Machine-learning estimates for materials that may not exist (not calculations).

Ca0.5Pb0.5ZrO3/Ba0.5Ca0.5Zr0.75Ge0.25O3 heterojunction on Ba0.5Sr0.5Zr0.75Hf0.25O3(001) by an ML model of a dielectric-dependent hybrid+SOC (remark: this method failed a lab check) -> band offset CBM(second layer) − CBM(first layer) -0.05 eV